Machine-learning estimates, not calculations

formula  theory  remark  work of separation [J/m²]
film of Sr2NBr(0001) on ThO2(111)  ML-estimated r²SCAN+rVV10  -  0.34
film of BaPbO3(121) on GaSb(110)  ML-estimated r²SCAN+rVV10  -  1.97
film of Rh2P(111) on Pt2Te3(0001)  ML-estimated r²SCAN+rVV10  -  1.63
Mg(0001) bonded to orthorhombic perovskite-type YAlO3(001)  ML-estimated r²SCAN+rVV10  this method failed a lab check: a work of adhesion's change between two substrates  1.05
P63mc MoN(10-11) on Fdd2 PdF4(010)  ML-estimated r²SCAN+rVV10  this method failed a lab check: work of separation  5.17
film of MnPd(101) on ScPd3(100)  ML-estimated r²SCAN+rVV10  -  3.21
P63/mmc Ti(0001) on P-3m1 SrMg2Bi2(0001)  ML-estimated r²SCAN+rVV10  this method failed a lab check: work of separation  1.84
film of BiO2(100) on BaAu2P4(001)  ML-estimated r²SCAN+rVV10  -  1.26
film of TiAl(101) on ZrTe(10-11)  ML-estimated r²SCAN+rVV10  -  2.76
Fm-3m Al(111) on P-3m1 MgAl2C2(0001)  ML-estimated r²SCAN+rVV10  this method failed a lab check: work of separation  1.34
film of Nb2C(201) on TbAs(100)  ML-estimated r²SCAN+rVV10  -  2.32
film of NiB(111) on Nb5B6(010)  ML-estimated r²SCAN+rVV10  -  4.52